ML estimates for possibly hypothetical materials.

According to ML-r2SCAN+rVV10 with HSE06 band edges, the 1L-ZrSe2/Sb(01-12) interface (remark: this method failed a lab check) has a Schottky barrier to the conduction band of 0.23 eV.

According to ML-r2SCAN+rVV10 with HSE06 band edges, monolayer InSe on Pt(100) (remark: this method failed a lab check) has a Schottky barrier to the conduction band of 0.64 eV.

According to ML-r2SCAN+rVV10 with HSE06 band edges, monolayer MoS2 on graphite (remark: this method failed a lab check) has a Schottky barrier to the conduction band of 0.37 eV.

At the ML-r2SCAN+rVV10 with HSE06 band edges level, the 1L-h-BN/Pd(100) interface (remark: this method failed a lab check) shows a Schottky barrier to the conduction band of 2.88 eV.

According to ML-r2SCAN+rVV10 with HSE06 band edges, the 1L-MoSi2N4/Ag(111) interface (remark: this method failed a lab check) has a Schottky barrier to the conduction band of 0.12 eV.

At the ML-r2SCAN+rVV10 with HSE06 band edges level, the 1L-ZrSe2/Ir(100) interface (remark: this method failed a lab check) shows a Schottky barrier to the conduction band of 0.50 eV.

According to ML-r2SCAN+rVV10 with HSE06 band edges, the 1L-SnS2/VS2 interface (remark: this method failed a lab check) has a Schottky barrier to the conduction band of 0.61 eV.

According to ML-r2SCAN+rVV10 with HSE06 band edges, the 1L-SnO/Al(110) interface (remark: this method failed a lab check) has a Schottky barrier to the conduction band of 1.63 eV.

According to ML-r2SCAN+rVV10 with HSE06 band edges, the 1L-WS2/Mo(110) interface (remark: this method failed a lab check) has a Schottky barrier to the conduction band of 0.75 eV.

According to ML-r2SCAN+rVV10 with HSE06 band edges, the 1L-α-In2Se3 (tetrahedral In down)/Td-MoTe2 interface (remark: this method failed a lab check) has a Schottky barrier to the conduction band of 0.81 eV.

At the ML-r2SCAN+rVV10 with HSE06 band edges level, the 1L-PbI2/AuAl2(111) interface (remark: this method failed a lab check) shows a Schottky barrier to the conduction band of -0.15 eV.

At the ML-r2SCAN+rVV10 with HSE06 band edges level, the 1L-MoSSe (Se side down)/Ca2N interface (remark: this method failed a lab check) shows a Schottky barrier to the conduction band of 0.44 eV.

At the ML-r2SCAN+rVV10 with HSE06 band edges level, the 1L-SnS/ZrC(100) interface (remark: this method failed a lab check) shows a Schottky barrier to the conduction band of 1.19 eV.

At the ML-r2SCAN+rVV10 with HSE06 band edges level, monolayer PdSe2 on TiC(100) (remark: this method failed a lab check) shows a Schottky barrier to the conduction band of 0.93 eV.

At the ML-r2SCAN+rVV10 with HSE06 band edges level, the 1L-GaTe/Re(0001) interface (remark: this method failed a lab check) shows a Schottky barrier to the conduction band of 0.56 eV.

At the ML-r2SCAN+rVV10 with HSE06 band edges level, the 1L-MoSSe (S side down)/Ti(10-10) interface (remark: this method failed a lab check) shows a Schottky barrier to the conduction band of 1.07 eV.